At the ML-r2SCAN meta-GGA level, HfRh$_{2}$Cu (No. 59) shows a cohesive energy including spin-orbit coupling of 5.74 eV per atom.
At the ML-r2SCAN meta-GGA level, Ni$_{14}$GaAs (No. 123) shows an A$_{U}$ of 0.80.